NiAu2Bi6 in P-31m / ML-r²SCAN+rVV10 / permittivity at 633 nm (ε2): 26
Sc2ZnIn15Cu3 in Cmcm / ML-r²SCAN / unscreened plasma energy of free electrons: 4.8 eV
Lu3Co2Zn3 in Cmcm, orthorhombic / ML-r²SCAN+rVV10 / size of the spin polarisation at Fermi level: 0 %
Ni4BiAs3 in Cmcm / ML-r²SCAN+rVV10 / vibrational free energy (1000 K): -404 meV/atom